crystal	space group	functional	cohesive energy [eV/atom]
HgAl2Te4	P-42m	ML-r2SCAN+rVV10	3.01
PuI4 (plutonium tetraiodide)	Pbca	ML-r2SCAN+rVV10	3.02
Li4PbInGe2	I-4	ML-r2SCAN+rVV10	2.78
ordered LiCaAl0.5Ga0.5ZnO4	I-4	ML-r²SCAN	4.92
Np4As2NiN	P-3m1	ML-r²SCAN	5.24
ThBaPN	P21	ML-r²SCAN	5.51
CaMnRhPt	F-43m	ML-r²SCAN	4.62
YZr2Sc3Ta3	Pca2_1	ML-r²SCAN	5.59
ReVAg4	P4/mmm	ML-r²SCAN	3.81
Cs2Tl2Sb2I	P-6m2	ML-r2SCAN+rVV10	2.55
Ca3Rh2Ga4	C2/m	ML-r²SCAN	3.82
CaIr6B6	Immm	ML-r²SCAN	6.77